Properties predicted by machine learning for real and hypothetical materials.

compound	symmetry	system	method	result
Ge$_{3}$Zn(001) surface	#122	-	ML-RPBE	adsorption energy of atomic hydrogen at the GGA-RPBE level -0.1 eV
NbO2	R-3m	(0001) surface	an ML model of the study of adsorption in HSE06 (starting from r²SCAN's structures)	O adsorption energy (HSE06) 0.4 eV
AcGa(0001) surface	#166	-	ML-RPBE	adsorption energy of atomic oxygen at the GGA-RPBE level -2.3 eV
MgCa$_{2}$Se$_{3}$(112) surface	#44	-	an ML model of the study of adsorption in HSE06+D4 (starting from r²SCAN's structures)	adsorption energy ΔE_H calculated with HSE06+D4 1.7 eV
W$_{2}$IrN(11-21) surface	#187	-	an ML model of the study of adsorption in HSE06+D4 (starting from r²SCAN+rVV10's structures)	adsorption energy ΔE_S calculated with HSE06+D4 -3.2 eV
MgSnN$_{2}$ (magnesium tin nitride)	#33	(010)-oriented surface	an ML model of the study of adsorption in HSE06+D4 (starting from r²SCAN+rVV10's structures)	adsorption energy ΔE_S calculated with HSE06+D4 -0.7 eV
Ti$_{3}$Mg$_{2}$Sn$_{3}$(0001) surface	#193	-	ML-RPBE	adsorption energy of atomic nitrogen at the GGA-RPBE level -1.6 eV
Co5Sn3Ru2O15	I-43m	(100) surface	ML-RPBE	adsorption energy of atomic oxygen at the GGA-RPBE level 1.7 eV